Surrogate-model predictions

Compound  System  Theory  Remark  +1/0 level relative to the VBM [eV]
monoclinic HfO2  S on O's site next to interstitial Cr  ML-HSE06  shallow levels aren't counted  3.65